These calculated values have been blurred a little, so none is exact

compound & space group & system & method & remark & result \\
\hline
CaF2 & Fm-3m & S migration by the interstitial mechanism, fluorite-type, charge +2 & approximate hybrid DFT (HSE06) & - & migration barrier (in all three dimensions) 1.18 eV \\
Al2O3 & C2/m & Ni migration by the interstitial mechanism, θ-phase, charge 0 & approximate hybrid DFT (HSE06) & - & migration barrier (along [0 1 0]) 0.17 eV \\
TiO2 & I41/amd & C migration by the interstitial mechanism, anatase, charge +4 & approximate hybrid DFT (HSE06) & - & migration barrier (in all three dimensions) 1.39 eV \\
HfO$_2$ & Pca2$_1$, #29 & complex of Ti at the Hf position and Sr at the Hf position ($\mathrm{Ti_{Hf}}$–$\mathrm{Sr_{Hf}}$) & approximate hybrid DFT (HSE06) & - & binding energy (positive if they attract) (Sr_Hf(-2) + Ti_Hf(-2) → Sr_Hf–Ti_Hf(-4)) -0.32 eV \\
monoclinic ZrO2 & P21/c & Sc on Zr's site next to a vacancy of O & approximate hybrid DFT (HSE06) & - & binding energy (positive if they attract) (between neutral defects) 3.97 eV \\
zinc blende AlAs & - & interstitial Sb ($\mathrm{Sb_{i}}$) diffusion, q = -1 & approximate DFT (r2SCAN) & In r2SCAN a form with the displaced host atom further from the guest, or the host further rearranged, lies up to 0.6 eV below the lowest compact form & migration barrier (in all three dimensions) 0.39 eV \\
diamond (C) & - & complex of a substitutional Sn atom and a substitutional Mg atom ($\mathrm{Sn_{C}}$–$\mathrm{Mg_{C}}$) & approximate hybrid DFT (HSE06) & - & binding energy (positive if they attract) (Mg_C(0) + Sn_C(0) → Mg_C–Sn_C(0)) 5.22 eV \\
diamond cubic Si & - & complex of a substitutional Se atom and a substitutional In atom ($\mathrm{Se_{Si}}$–$\mathrm{In_{Si}}$) & approximate hybrid DFT (HSE06) & - & transition level above valence band (+1/0) 1.36 eV \\
wurtzite GaN & P6$_3$mc, #186 & complex of H at an interstitial site and Si at the Ga position ($\mathrm{H_{i}}$–$\mathrm{Si_{Ga}}$) & approximate hybrid DFT (HSE06) & - & binding energy (positive if they attract) (Si_Ga(+1) + H_i(-1) → Si_Ga–H_i(0)) 0.9 eV \\
zinc-blende InP & F-43m & Be on In's site next to a vacancy of In & approximate hybrid DFT (HSE06) & Be_In–v_In can rearrange into a lower defect; v_In can rearrange into a lower defect & binding energy (positive if they attract) (Fermi level at the conduction band's bottom) -0.66 eV \\
w-AlN & - & complex of Zr at the Al position and Zr at the Al position ($\mathrm{Zr_{Al}}$–$\mathrm{Zr_{Al}}$) & approximate hybrid DFT (HSE06) & - & binding energy (positive if they attract) (Zr_Al(-1) + Zr_Al(-1) → Zr_Al–Zr_Al(-2)) 0.93 eV \\
diamond-cubic Ge & Fd$\bar{3}$m, #227 & complex of H at an interstitial site and a lattice vacancy ($\mathrm{H_{i}}$–$\mathrm{V_{Ge}}$) & approximate hybrid DFT (HSE06) & - & binding energy (positive if they attract) (v_Ge(-2) + H_i(+1) → v_Ge–H_i(-1)) 1.93 eV \\
α-quartz SiO2 & P3221 & S on O's site next to a vacancy of Si & approximate hybrid DFT (HSE06) & - & transition level above valence band (0/-2) 5.21 eV \\
bcc Ta & - & interstitial C ($\mathrm{C_{i}}$) diffusion & approximate DFT (r2SCAN) & - & migration barrier (in all three dimensions) 1.82 eV \\
HfZrO4 & Pc & Ta on Hf's site next to interstitial H, an ordered alloy & approximate hybrid DFT (HSE06) & some electrons of Ta_Hf–H_i(-5) may be the host's own; Ta_Hf–H_i(-5) may not be converged; some electrons of Ta_Hf–H_i(-6) may be the host's own; Ta_Hf–H_i(-6) may not be converged; the host may rearrange around Ta_Hf–H_i(-6) & transition level above valence band (-5/-6) 4.71 eV \\
beta-Si$_3$N$_4$ & - & Zr at the Si position ($\mathrm{Zr_{Si}}$) & approximate hybrid DFT (HSE06) & - & transition level above valence band (0/-1) 4.61 eV \\